PtAl2 on CdS(10-10)
functional: ML-r2SCAN
interfacial energy σ: 0.54 J/m^2

Li2VF6 [R-3], (2-1-13) surface, from the bulk band edges
functional: ML-r2SCAN+rVV10
ionization energy: 7.57 eV

MgB4 [Pnma], Mg migration by the interstitial mechanism, path: the easiest
functional: ML-r2SCAN on a learned potential's paths
migration barrier: 0.27 eV

tetragonal AuPtZn$_2$Sr$_2$ [I4/mmm, No. 139]
functional: ML-r2SCAN
plasma energy ħω_p: 4.46 eV

rhombohedral Au$_2$AgBa$_6$P [R3, No. 146]
functional: ML-r2SCAN
bulk elastic modulus: 19.6 GPa

orthorhombic Zr$_2$Si$_3$Ge$_3$Ir$_4$ [Imm2, No. 44], (0 1 0) face
functional: ML-RPBE
H adsorption energy (RPBE): -0.40 eV

orthorhombic ZrCaO$_3$ [Pnma, No. 62], (1 2 1) face
functional: ML-r2SCAN
ionization energy: 6.17 eV

cubic Mn [Im$\bar{3}$m, No. 229], P at infinite dilution
functional: ML-r2SCAN
dissolution energy from the elemental solute: -0.69 eV

Cs$_2$S(100) with a Nb$_5$Te$_4$(110) overlayer
functional: ML-r2SCAN+rVV10
remark: this method failed a lab check
work of interfacial separation: 0.37 J/m^2

triclinic Re$_3$CuO$_7$ [P$\bar{1}$, No. 2]
functional: ML-r2SCAN+U
modulus of rigidity (G): 81 GPa

In$_x$Ga$_{1-x}$P (x = 0.625)/Hg$_{0.25}$Mg$_{0.75}$S$_{0.3125}$Se$_{0.6875}$ interface, (001) orientation, at the in-plane lattice constant of InP
functional: ML-HSE06 with spin–orbit coupling
remark: this method failed a lab check
VBO (In$_{0.625}$Ga$_{0.375}$P relative to Hg$_{0.25}$Mg$_{0.75}$S$_{0.3125}$Se$_{0.6875}$): 0.93 eV

orthorhombic ZrBaS$_3$ [Pnma, No. 62], Zr-site W
functional: ML-r2SCAN+rVV10 with HSE06 band edges
remark: further charges may be stable
trap level E$_t$ − E$_v$ (0/-): 1.66 eV

monoclinic UPb$_3$Tl$_2$Te$_6$ [C2/m, No. 12]
functional: ML-r2SCAN+rVV10
effective mass of electrons: 7.1 m_e

Si$_{1-x}$Ge$_x$ (x = 0.9375)/Si$_{1-x}$Sn$_x$ (x = 0.125) interface, (001) orientation, at the in-plane lattice constant of In$_{0.25}$Al$_{0.75}$As
functional: ML-HSE06 with spin–orbit coupling
remark: this method failed a lab check
CBO (Si$_{0.875}$Sn$_{0.125}$ relative to Si$_{0.0625}$Ge$_{0.9375}$): -0.35 eV

monoclinic Na$_2$S$_2$O$_7$ [C2/c, No. 15]
functional: ML-r2SCAN
electronic contribution to the dielectric constant from r2SCAN: 2.21

K$_x$Na$_{1-x}$TaO$_3$ (x = 0.5)/Ba$_x$Ca$_{1-x}$ZrO$_3$ (x = 0.5) interface, (001) orientation, at the in-plane lattice constant of LaGaO$_3$
functional: an ML model of a dielectric-dependent hybrid with spin–orbit coupling
remark: this method failed a lab check
VBO (K$_{0.5}$Na$_{0.5}$TaO$_3$ relative to Ba$_{0.5}$Ca$_{0.5}$ZrO$_3$): 0.05 eV

cubic HgH$_2$ [Fm$\bar{3}$m, No. 225]
functional: ML-r2SCAN
κ$_L$ (avg., isotopically pure, 300 K, r2SCAN-BTE): 3.9 W m-1 K-1

bcc Nb, Ba at infinite dilution
functional: ML-r2SCAN
dissolution energy from the elemental solute: 4.03 eV

a-SiO$_2$/a-HfO$_2$ heterostructure with a ternary oxide interlayer of 75 cation% Ge and 25 cation% Ti
functional: ML-r2SCAN
remark: a learned potential made the glass; this method failed a lab check; the HfO2 is largely crystalline
threshold voltage shift ΔV$_{th}$: -0.070 V

tetragonal SnZnLi$_2$S$_4$ [I$\bar{4}$2m, No. 121]
functional: ML-HSE06 with spin-orbit coupling where it matters, over all directions
effective mass of electrons: 0.35 m_e

rhombohedral MnPbRb$_2$Cl$_6$ [R$\bar{3}$m, No. 166]
functional: ML-r2SCAN+U+rVV10
effective mass of electrons: 1.04 m_e

Ba$_3$Nb$_2$O$_8$(0001)/Ba$_2$BiSbO$_6$(01$\bar{1}$2) interface, coincidence cell 3
functional: ML-r2SCAN+rVV10 with HSE06 band edges
VBO (Ba$_3$Nb$_2$O$_8$ relative to Ba$_2$BiSbO$_6$): -2.31 eV

TiSb2 on CdTe(110)
functional: ML-r2SCAN with HSE06 band edges
remark: this method failed a lab check
n-type Schottky barrier height: 0.26 eV

rhombohedral Rb$_5$Si$_6$NiWO$_{17}$ [R$\bar{3}$m, No. 166]
functional: ML-r2SCAN
modulus of rigidity (G): 39.8 GPa

trigonal MoPaCeO$_6$ [P$\bar{3}$1c, No. 163]
functional: ML-HSE06
high-frequency dielectric constant ε$_∞$: 5.73

monoclinic RuGaO$_3$ [P2$_1$/c, No. 14], Ga on the Ru site
functional: ML-r2SCAN with HSE06 band edges
remark: further charges may be stable
trap level E$_t$ − E$_v$ (+/0): 0.51 eV

trigonal ScY$_3$S$_6$ [P3$_1$, No. 144]
functional: ML-r2SCAN+rVV10
modulus of rigidity (G): 34.1 GPa

AlAs(110) with a CaF$_2$(110) overlayer, coincidence cell 2
functional: ML-r2SCAN+rVV10
remark: this method failed a lab check
work of interfacial separation: 1.14 J/m^2

triclinic Bi$_6$RbTeClO$_{11}$ [P$\bar{1}$, No. 2]
functional: ML-r2SCAN
effective mass of a hole (m*$_h$): 4.4 m_e

cubic Li$_3$B$_3$Te$_2$O$_{12}$ [Ia$\bar{3}$d, No. 230], temperature: 300
functional: ML-r2SCAN
κ$_L$ (avg., isotopically pure, 300 K, r2SCAN-BTE): 5.4 W m-1 K-1

hexagonal MnSHI [P6$_3$mc, No. 186]
functional: ML-r2SCAN+rVV10
formation energy: -0.59 eV per atom

monoclinic GaIr$_2$Ti$_8$ [C2/m, No. 12], (2 0 1) face
functional: ML-r2SCAN
r2SCAN-calculated adsorption energy E$_{ads}$ for H$_2$O: -1.14 eV